Surrogate-model predictions

crystal, method, remark, result
cubic AlAs(110) on marcasite-type OsSb₂(101), estimated r2SCAN+rVV10, -, ideal work of separation (W_sep) 1.38 J/m2
Pnma PtSi(011) on Pnma ZrGe(001), estimated r2SCAN+rVV10, -, ideal work of separation (W_sep) 2.08 J/m2
tetragonal AgGaS₂(101) on cubic CdS(110), estimated r2SCAN+rVV10, -, ideal work of separation (W_sep) 0.8 J/m2
tetragonal CuAl₂(110) on hexagonal Zr(101̄1), estimated r2SCAN+rVV10, -, ideal work of separation (W_sep) 3.41 J/m2
hexagonal CaAgAs(101̄0) on trigonal SrMg₂N₂(0001), estimated r2SCAN+rVV10, -, ideal work of separation (W_sep) 1.19 J/m2
tetragonal Nb₅Si₃(100) on antiperovskite K₃AuO(100), estimated r2SCAN+rVV10, this method failed a lab check: work of separation, ideal work of separation (W_sep) 2.05 J/m2
cubic YNiBi(110) on tetragonal HgCdTe₂(001) [zincblende (100)], estimated r2SCAN+rVV10, -, ideal work of separation (W_sep) 1.12 J/m2
WC-type ZrTe(112̄0) on hexagonal Ti(101̄1), estimated r2SCAN+rVV10, -, ideal work of separation (W_sep) 2.51 J/m2
rhombohedral Ti₂O₃(0001) on tetragonal VNi₃(112), estimated r2SCAN+rVV10, -, ideal work of separation (W_sep) 2.7 J/m2
orthorhombic PtSi(100) on orthorhombic Ag₂SeO₄(001), estimated r2SCAN+rVV10, this method failed a lab check: work of separation, ideal work of separation (W_sep) 2 J/m2
anti-Ruddlesden–Popper Ca₄Bi₂O(001) on trigonal GaAsO₄(011̄2), estimated r2SCAN+rVV10, -, ideal work of separation (W_sep) 1.25 J/m2
fcc Pd(110) on A15 Nb₃Au(110), estimated r2SCAN+rVV10, -, ideal work of separation (W_sep) 5.13 J/m2
cubic YSb(100) on chalcopyrite-type CuPN₂(101), estimated r2SCAN+rVV10, this method failed a lab check: work of separation, ideal work of separation (W_sep) 2.27 J/m2
orthorhombic antiperovskite Sr₃SiO(010) on cubic KCl(100), estimated r2SCAN+rVV10, -, ideal work of separation (W_sep) 0.36 J/m2
R-3m Bi(0001) on Cmc21 Bi2GeO5(100), estimated r2SCAN+rVV10, this method failed a lab check: work of separation, ideal work of separation (W_sep) 0.25 J/m2
cubic YIr₂(111) on hexagonal Zr₃Al₃C₅(0001), estimated r2SCAN+rVV10, -, ideal work of separation (W_sep) 3.07 J/m2
tetragonal ZrO₂(101) on rhombohedral ScCl₃(0001), estimated r2SCAN+rVV10, -, ideal work of separation (W_sep) 0.33 J/m2
rhombohedral CaCO₃(0001) on half-Heusler LiZnN(110), estimated r2SCAN+rVV10, -, ideal work of separation (W_sep) 0.76 J/m2
tetragonal AgLaOS(001) on hexagonal SrAgP(101̄0), estimated r2SCAN+rVV10, -, ideal work of separation (W_sep) 1.33 J/m2
tetragonal FeNi(101) on hexagonal CuS(0001), estimated r2SCAN+rVV10, -, ideal work of separation (W_sep) 2.7 J/m2
rhombohedral Sr₂NBr(0001) on orthorhombic InPO₄(010), estimated r2SCAN+rVV10, -, ideal work of separation (W_sep) 1.13 J/m2
perovskite NdScO₃(001) on loellingite FeAs₂(001), estimated r2SCAN+rVV10, -, ideal work of separation (W_sep) 1.62 J/m2
Ta-ended Ta₂N(101̄1)/Cu₃Au(111) interface, estimated r2SCAN+rVV10, "this method has passed no lab check, and failed one on pairs that react", separation work 3.84 J/m2
Cmcm ScSi(010) on Pnma GeSe(001), estimated r2SCAN+rVV10, this method failed a lab check: work of separation, ideal work of separation (W_sep) 1.42 J/m2